ML estimates for possibly hypothetical materials (not simulated directly):

| compound | theory | volumetric mass density [g/cm^3] |
|---|---|---|
| glassy Si–Sc–Al–La–O–N (25.9 at.% Si, 5.4 at.% Sc, 4.2 at.% Al, 3.1 at.% La, 42.3 at.% O and 19 at.% N) | an ML model of a learned potential | 3.17 |
| glassy GeTeS (atomic ratio Ge:Te:S = 24:62:14) | an ML model of a learned potential | 4.93 |
| amorphous Mg60La31Y5As4 oxide | an ML model of a learned potential | 4.50 |
| glassy GaSbTeSe (atomic ratio Ga:Sb:Te:Se = 11:13:59:17) | an ML model of a learned potential | 5.58 |
| glassy Si–Sr–Ti–O–N (19.4 at.% Si, 16.2 at.% Sr, 4.8 at.% Ti, 49.5 at.% O and 10.1 at.% N) | an ML model of a learned potential | 3.53 |
| glassy ScGeSeS (atomic ratio Sc:Ge:Se:S = 19:7:5:69) | an ML model of a learned potential | 2.69 |
| glassy AsSbSeS (atomic ratio As:Sb:Se:S = 5:11:66:18) | an ML model of a learned potential | 4.09 |
| glassy Ti20Si13.3O66.7 | an ML model of a learned potential | 3.21 |